Machine-learning estimates, not calculations

{"compound": "P6/mmm AlB2(0001) on Pm-3m TiRu(110)", "method": "ML-r²SCAN+rVV10", "work of separation [J/m²]": 4.6}
{"compound": "CdSiAs₂(110) [I-42d]/AlGaAs₂(100) [P-4m2] [zincblende (110)] interface", "method": "ML-r²SCAN+rVV10", "work of separation [J/m²]": 1.68}
{"compound": "P6/mmm BaAg5(11-21) on P4/mmm TiAl(101)", "method": "ML-r²SCAN+rVV10", "work of separation [J/m²]": 2.13}
{"compound": "Co₂FeAl(110) [Fm-3m]/ZrRu(110) [Pm-3m] interface", "method": "ML-r²SCAN+rVV10", "work of separation [J/m²]": 4.34}
{"compound": "InS(100) [Pnnm]/PbTiO₃(100) [P4mm] interface", "method": "ML-r²SCAN+rVV10", "work of separation [J/m²]": 0.65}
{"compound": "Nb₄AlC₃(0001) [P6₃/mmc]/BaMg₂Bi₂(0001) [P-3m1] interface", "method": "ML-r²SCAN+rVV10", "remark": "this method failed a lab check: work of separation", "work of separation [J/m²]": 2.07}
{"compound": "TiSe(10-10) [P6₃/mmc]/NbN(10-12) [P-6m2] interface", "method": "ML-r²SCAN+rVV10", "work of separation [J/m²]": 2.84}
{"compound": "Pnma TiSi(001) on P63/mcm Hf5Ge3(10-11)", "method": "ML-r²SCAN+rVV10", "work of separation [J/m²]": 3}